Surrogate-model predictions

* V3B2(100)/HoHg(100) stack: ML-r2SCAN+rVV10 separation work 3.64 J/m^2
* ZrTe5(010)/GaAs(111)B stack: ML-r2SCAN+rVV10 (remark: this method failed a lab check: work of separation) separation work 0.38 J/m^2
* YbHg(110)/4H SiC(11-20) stack: ML-r2SCAN+rVV10 (remark: this method failed a lab check: work of separation) separation work 2.19 J/m^2
* LiZnN(100)/ZrGeO4(001) stack: ML-r2SCAN+rVV10 separation work 1.05 J/m^2
* TaNi3(010)/As2S3(010) stack: ML-r2SCAN+rVV10 (remark: this method failed a lab check: work of separation) separation work 2.6 J/m^2
* Nb2O5(100)/SiO2(101) [P4_12_12] stack: ML-r2SCAN+rVV10 separation work 2.63 J/m^2
* WC(10-11)/Sr3Ti2O7(001) stack: ML-r2SCAN+rVV10 (remark: this method failed a lab check: work of separation) separation work 2.23 J/m^2
* Pm-3m NdHg(110) on Fm-3m NaH(100): ML-r2SCAN+rVV10 (remark: this method failed a lab check: work of separation) separation work 0.61 J/m^2
* Ir2P(111)/GeSb2Te4(0001) stack: ML-r2SCAN+rVV10 (remark: this method failed a lab check: work of separation) separation work 1.21 J/m^2
* PdCu3(100)/IrSi(101) stack: ML-r2SCAN+rVV10 separation work 3.41 J/m^2
* Ru(10-10)/Th2N2Te(101) stack: ML-r2SCAN+rVV10 (remark: this method failed a lab check: work of separation) separation work 1.95 J/m^2
* TaRu(111)/Rb2CaH4(001) stack: ML-r2SCAN+rVV10 (remark: this method failed a lab check: work of separation) separation work 0.95 J/m^2
* Re-terminated ReB2(0001) with a Ti(0001) overlayer: ML-r2SCAN+rVV10 (remark: this method has passed no lab check, and failed one on pairs that react) ideal work of separation (W_sep) 5.62 J/m^2
* hexagonal CdS(0001)A/ThCu2P2(0001) stack: ML-r2SCAN+rVV10 separation work 0.89 J/m^2
* Sr2Nb2O7(010)/ferroelectric orthorhombic HfO2(110) stack: ML-r2SCAN+rVV10 separation work 1.5 J/m^2
* Zr5Te6(10-10)/KYS2(0001) stack: ML-r2SCAN+rVV10 (remark: this method failed a lab check: work of separation) separation work 0.25 J/m^2
* MoP(10-11)/TaB(111) stack: ML-r2SCAN+rVV10 separation work 4.24 J/m^2
* Nb5B6(010)/MgPd(110) stack: ML-r2SCAN+rVV10 separation work 3.08 J/m^2
* Pm-3m VIr3(110) on I-42d MgSiAs2(100): ML-r2SCAN+rVV10 (remark: this method failed a lab check: work of separation) separation work 2.99 J/m^2
* R-3m Ti8C5(01-12) on Pm-3m BaZrO3(100): ML-r2SCAN+rVV10 (remark: this method failed a lab check: work of separation) separation work 2.98 J/m^2
* YPt3(100)/LaCu2(10-11) stack: ML-r2SCAN+rVV10 separation work 3.72 J/m^2
* Li(110) on BeAl2O4(100) (olivine structure): ML-r2SCAN+rVV10 (remark: this method failed a lab check: a work of adhesion's change between two substrates) ideal work of separation (W_sep) 2.08 J/m^2
* BiO2(111)/Cs2HgO2(101) stack: ML-r2SCAN+rVV10 separation work 0.49 J/m^2
* Hf-terminated HfB2(0001) with a Re(0001) overlayer: ML-r2SCAN+rVV10 (remark: this method has passed no lab check, and failed one on pairs that react) ideal work of separation (W_sep) 5.25 J/m^2